elemental manganese (Mn) in I$\bar{4}$3m, no. 217, dilute Ni solute by ML-r²SCAN → E$_{sol}$ relative to the pure solute element -0.5 eV